# Approximate values from a learned model for materials that may not exist (not first-principles results)

When Li15Mg14Bi7Te3S29 in P-1 is calculated with ML-r2SCAN, the conduction-band density-of-states effective mass is 1.14 m_e.
We ran ML-r2SCAN+rVV10 on LiLaTe₂ in Pmmn and found that its conduction-band density-of-states effective mass is 0.62 m_e.
When Ag₃IrRh₃O₈ in C2/m is calculated with ML-r2SCAN, the conduction-band density-of-states effective mass is 6.1 m_e.
We ran ML-r2SCAN on NaBiZn₂F₈ in I4₁/amd and found that its conduction-band density-of-states effective mass is 2.05 m_e.
We ran ML-r2SCAN+rVV10 on KPb₂InCl₆ in R3 and found that its conduction-band density-of-states effective mass is 3.5 m_e.
We ran ML-r2SCAN+rVV10 on C₇H₁₁NaBr₂O₄As in P2₁ and found that its conduction-band density-of-states effective mass is 7.6 m_e.
When Li₂CaPd₂O₆ in C2/m is calculated with ML-r2SCAN, the conduction-band density-of-states effective mass is 3.0 m_e.
We ran ML-r2SCAN on Ag₂NpSe₃ in Cmmm and found that its conduction-band density-of-states effective mass is 6.8 m_e.